Machine-learning estimates, not calculations

| Crystal | Theory | Remark | Work of separation [J/m²] |
|---|---|---|---|
| I4/mcm Cr5B3(101) on P63/mmc Sm(0001) | ML-estimated r2SCAN+rVV10 | - | 3.9 |
| Pm-3m TmAu(111) on Pa-3 PdAs2(111) | ML-estimated r2SCAN+rVV10 | - | 3.09 |
| AlNbO₄(110) (C2/m) covered by NaRhO₂(101̄4) (R3̄m) | ML-estimated r2SCAN+rVV10 | - | 1.25 |
| AgCuS(010) (Cmcm) covered by CoAl(100) (Pm3̄m) | ML-estimated r2SCAN+rVV10 | this method failed a lab check: work of separation | 3.46 |
| Ag₂F(011̄1) (P3̄m1) covered by Os(0001) (P6₃/mmc) | ML-estimated r2SCAN+rVV10 | - | 2.43 |
| Fm-3m Al(110) on P63/mmc Pt2Si3(0001) | ML-estimated r2SCAN+rVV10 | - | 2.64 |
| LiPd(0001) (P6̄m2) covered by CuAl(101̄) (C2/m) | ML-estimated r2SCAN+rVV10 | - | 3.24 |
| Zr(0001)/BiOCl(001) (matlockite structure) interface | ML-estimated r2SCAN+rVV10 | this method failed a lab check: a work of adhesion's change between two substrates | 2.05 |